Estimates for ideal, clean interfaces

[estimated r2SCAN+rVV10] InBi (001) [P4/nmm]/VN (100) [Fm-3m] stack: interfacial work of separation = 0.65 J m⁻²
[estimated r2SCAN+rVV10] W2C (101) [Pbcn]/SrF2 (110) [Fm-3m] stack (remark: this method failed a lab check: work of separation): interfacial work of separation = 1.25 J m⁻²
[estimated r2SCAN+rVV10] Pd (100) [Fm-3m]/KHoS2 (0001) [R-3m] stack (remark: this method failed a lab check: work of separation): interfacial work of separation = 0.48 J m⁻²
[estimated r2SCAN+rVV10] NbGa3 (112) [I4/mmm]/ZrN (100) [Fm-3m] stack: interfacial work of separation = 2.01 J m⁻²
[estimated r2SCAN+rVV10] R-3m PdCoO2(0001) on P21/c ZnAs2(100) (remark: this method failed a lab check: work of separation): interfacial work of separation = 2.58 J m⁻²
[estimated r2SCAN+rVV10] NiB (010) [Cmcm]/XeF3 (11-1) [P2_1/c] stack (remark: this method failed a lab check: work of separation): interfacial work of separation = 2.8 J m⁻²
[estimated r2SCAN+rVV10] Cs (110) [Im-3m]/WSi2 (110) [I4/mmm] stack: interfacial work of separation = 1.09 J m⁻²
[estimated r2SCAN+rVV10] MoGe2 (001) [Pnma]/RuB2 (110) [Pmmn] stack: interfacial work of separation = 3.24 J m⁻²
[estimated r2SCAN+rVV10] YZn (110) [Pm-3m]/Co2MnSi (110) [Fm-3m] stack: interfacial work of separation = 3.12 J m⁻²
[estimated r2SCAN+rVV10] Imm2 Cu2GeTe3(010) on Fm-3m RbBr(110) (remark: this method failed a lab check: work of separation): interfacial work of separation = 0.22 J m⁻²
[estimated r2SCAN+rVV10] As2Se3 (010) [P2_1/c]/Mg3NF3 (100) [Pm-3m] stack: interfacial work of separation = 0.3 J m⁻²
[estimated r2SCAN+rVV10] TaB (010) [Cmcm]/CaZrO3 (001) [Pnma] stack (remark: this method failed a lab check: work of separation): interfacial work of separation = 2.8 J m⁻²
[estimated r2SCAN+rVV10] VB2 (10-11) [P6/mmm]/Zr5Te4 (110) [I4/m] stack: interfacial work of separation = 1.57 J m⁻²
[estimated r2SCAN+rVV10] Ir4Si5 (001) [P2_1/m]/Ag2F (01-11) [P-3m1] stack: interfacial work of separation = 2.42 J m⁻²
[estimated r2SCAN+rVV10] BeAl2O4 (100) [Pnma]/ZnCN2 (100) [I-42d] stack: interfacial work of separation = 1.57 J m⁻²
[estimated r2SCAN+rVV10] NiSb (0001) [P6_3/mmc]/Cu (110) [Fm-3m] stack: interfacial work of separation = 3.45 J m⁻²
[estimated r2SCAN+rVV10] Pnma Co2Si(101) on I4/mcm W2B(101): interfacial work of separation = 5.65 J m⁻²
[estimated r2SCAN+rVV10] RuSe2 (100) [Pa-3]/SrZrO3 (100) [Pm-3m] stack: interfacial work of separation = 0.73 J m⁻²
[estimated r2SCAN+rVV10] Pd7Se4 (010) [P2_12_12]/Li2CN2 (101) [I4/mmm] stack (remark: this method failed a lab check: work of separation): interfacial work of separation = 0.56 J m⁻²
[estimated r2SCAN+rVV10] MnBi (10-10) [P6_3/mmc]/Cu6Sn5 (001) [C2/c] stack: interfacial work of separation = 1.48 J m⁻²
[estimated r2SCAN+rVV10] I4/mmm Pt2Si(100) on R-3m CuGaO2(01-12) (remark: this method failed a lab check: work of separation): interfacial work of separation = 1.2 J m⁻²
[estimated r2SCAN+rVV10] La4Ti3O12 (0001) [R-3]/CaCd2Sb2 (0001) [P-3m1] stack: interfacial work of separation = 0.72 J m⁻²
[estimated r2SCAN+rVV10] K2SnCl6 (100) [Fm-3m]/AcOCl (001) [P4/nmm] stack: interfacial work of separation = 0.3 J m⁻²
[estimated r2SCAN+rVV10] Sc (0001)/YF3 (001) (remark: this method failed a lab check: a work of adhesion's change between two substrates): interfacial work of separation = 1.4 J m⁻²
[estimated r2SCAN+rVV10] Zr5Te4 (110) [I4/m]/BiOF (001) [P4/nmm] stack (remark: this method failed a lab check: work of separation): interfacial work of separation = 0.81 J m⁻²
[estimated r2SCAN+rVV10] CoAl (110) [Pm-3m]/ScTe (10-10) [P6_3/mmc] stack: interfacial work of separation = 1.32 J m⁻²
[estimated r2SCAN+rVV10] Ca4Bi2O (001) [I4/mmm]/ZnSe (110) [F-43m] stack: interfacial work of separation = 0.41 J m⁻²
[estimated r2SCAN+rVV10] BaMoO4 (001) [I4_1/a]/CaMg2Sb2 (0001) [P-3m1] stack: interfacial work of separation = 0.69 J m⁻²
[estimated r2SCAN+rVV10] P-6m2 WC(10-11) on Fm-3m HfO2(110) (remark: this method failed a lab check: work of separation): interfacial work of separation = 2.12 J m⁻²
[estimated r2SCAN+rVV10] GdSb (100) [Fm-3m]/Th (111) [Fm-3m] stack: interfacial work of separation = 2.29 J m⁻²
[estimated r2SCAN+rVV10] Fe4N (110) [Pm-3m]/BiO2 (100) [C2/c] stack (remark: this method failed a lab check: work of separation): interfacial work of separation = 2.77 J m⁻²
[estimated r2SCAN+rVV10] Pt (111) [Fm-3m]/AlAsO4 (0001) [P3_121] stack (remark: this method failed a lab check: work of separation): interfacial work of separation = 1.01 J m⁻²